These calculated values have been blurred a little, so none is exact.

The transition level above valence band (+2/0) obtained with approximate PBE0 for the F-Cl pair (F(O)–Cl(O)) in monoclinic Ga₂O₃ (remark: the host may rearrange around Cl_O–F_O(0); at or just beyond a band edge in HSE06) is 4.8 eV.
Turning to the H-N pair (Hᵢ–N(O)) in α-quartz SiO₂ (remark: N_O–H_i(-2) is lower with its parts further apart), the approximate DFT-r2SCAN transition level above valence band (0/-2) amounts to 6.06 eV.
Density functional theory with approximate DFT-r2SCAN puts the transition level above valence band (0/-3) for the Zr-F pair (Zr(Hf)–F(O)) in HfO₂ (#29) (remark: some electrons of F_O–Zr_Hf(-3) may be the host's own) at about 5.06 eV.
The transition level above valence band (+2/0) obtained with approximate DFT-HSE06 for the Hf-Hf pair (Hf(La)–Hf(La)) in hexagonal La₂O₃ is about 4.4 eV.
The transition level above valence band (-1/-2) that approximate PBE0 assigns to a Ti-on-Si substitution (Ti(Si)) in β-Si₃N₄ (#176) is 6.55 eV.
In this work, the transition level above valence band (+4/+3) for the Si-Si pair (Si(Y)–Si(Y)) in C-type Y₂O₃ (remark: the host may rearrange around Si_Y–Si_Y(+4)) at the approximate PBE0 level is 0.82 eV.
Going by approximate DFT-HSE06, the transition level above valence band (0/-2) for the Y-Y pair (Y(Zr)–Y(Hf)) in HfZrO₄ (#7, ordered alloy structure) should be about 0.69 eV.
System: the F-C pair (F(O)–C(O)) in monoclinic HfO₂ (remark: C_O–F_O(+5) may not be converged); functional: approximate PBE0; transition level above valence band (+5/+4): 1.81 eV.
The transition level above valence band (0/-1) for the Sc-Cl pair (Sc(Si)–Cl(C)) in 4H-SiC, according to approximate DFT-HSE06, is 2.89 eV.
Applied to Ca on Ga's site next to P on N's site in wurtzite GaN (P63mc) (remark: Ca_Ga–P_N can rearrange into a lower defect), approximate DFT-r2SCAN gives the transition level above valence band (+1/0) as -0.05 eV.
System: the Zr-C pair (Zr(In)–C(O)) in bixbyite In₂O₃ (#206) (remark: C_O–Zr_In(+2) has rearranged away from the named sites); functional: approximate PBE0; transition level above valence band (+2/0): 2.56 eV.
